Estimated by a model fitted to DFT

| crystal | symmetry | case | theory | result |
|---|---|---|---|---|
| monoclinic HfO2 | - | O at an interstitial site and the Cd_Hf substitutional defect on neighbouring sites | ML-estimated HSE06 | binding energy for Cd_Hf(0) + O_i(+1) → Cd_Hf–O_i(+1) 1.17 eV |
| SiC | P63mc | vacancy-mediated N_Si (V_Si partner) carrying total charge -1, 4H | ML-predicted HSE06 | migration barrier 6.72 eV |